Surrogate-model predictions

Compound, Theory, Remark, Work of separation W_sep [J m⁻²]
Fm-3m ErSb(100) deposited on F-43m ZnSe(110), ML-estimated r2SCAN+rVV10, this method failed a lab check: work of separation, 0.5